Approximate values: calculated results with some random noise added.

Method: approximate hybrid DFT (HSE06); property: E(3+/1+) - E_VBM; structure: B on Si's site next to C on O's site in alpha-quartz SiO2 (P3221) (remark: B_Si–C_O(+3) may not be converged; the host may rearrange around B_Si–C_O(+3)); value: 1.13 eV.
Turning to W_i diffusion in monoclinic ZrO2 (q=+2), the approximate DFT (r2SCAN) activation barrier for 3D migration (upper bound) amounts to about 3.45 eV.
In the case of ZrNi2Ga on α-Ga2O3(0001) (remark: this method failed its lab check), the hole injection barrier from approximate r2SCAN with HSE06 band edges is about 4.3 eV.
The approximate DFT (r2SCAN) data give the barrier to migration in the [0 0 1] direction for Be_i diffusion in monoclinic HfO2 (q=+2) as 0.1 eV.
For substitutional P on Si site 1 (4 Si neighbors) in layer 2 of the a-Ti0.50(Si,Ge)0.50/Si0.5Ge0.5 contact (sample 3), we find the approximate HSE06 with spin–orbit coupling change in electron Schottky barrier height to be about -0.45 eV.
Note that the approximate hybrid DFT (HSE06) E_CBM - E(2+/0) for a complex of a substitutional C impurity at the N site and a N vacancy defect (C_N–v_N) in hexagonal GaN is 1.3 eV.
We report the approximate DFT (r2SCAN) energy barrier for three-dimensional migration for Cu_i diffusion in tetragonal ZrO2 (q=+1) (remark: r2SCAN's barrier changed by -1.79 eV from the smaller supercell to the larger, so it may not be converged in the cell's size; With this defect the whole of the smaller supercell can distort from the tetragonal structure, and fall in r2SCAN by 0.7 eV; The lowest form's or the saddle's largest moves, in the smaller cell and then in HSE06, add up to over 0.8 Å, so HSE06's value is less sure) as 2.16 eV.
At the approximate DFT (r2SCAN) level, the free energy of solute segregation to grain boundaries for the Ir(Ti) alloy at 450 K is about -0.15 eV.
The table lists the approximate DFT (r2SCAN) VBO (Ge relative to Si) for the Ge-on-Si(001) heterointerface as 0.88 eV.
This section concerns a complex of a substitutional As impurity at the Si site and H in an interstitial position (As_Si–H_i) in α-quartz SiO2 (remark: As_Si–H_i(+2) is lower with its parts further apart), whose metastable E(2+/1+) - E_VBM in approximate DFT (r2SCAN) is about 0.99 eV.
The approximate r2SCAN+rVV10 number for the work of separation of BaSe3(001) deposited on Lu2O3(100) is 0.8 J/m^2.
We report the approximate hybrid DFT (HSE06) pairing energy for neutral pair from neutral constituents (positive = bound) for a complex of a substitutional Hf impurity at the Ge site and a substitutional Hf impurity at the Ge site (Hf_Ge–Hf_Ge) in alpha-quartz GeO2 as -0.1 eV.
In the case of a substitutional Mg impurity at the Hf site (Mg_Hf) in monoclinic HfO2 (remark: the host may rearrange around Mg_Hf(+1)), the E(1+/0) - E_VBM from approximate PBE0 is 1.32 eV.
Based on approximate r2SCAN+rVV10 with HSE06 band edges, the electron injection barrier for the Na(111)/MoSe2(0001) interface (remark: this method failed a lab check: a barrier's change between two metals on one substrate) is estimated at 0.55 eV.
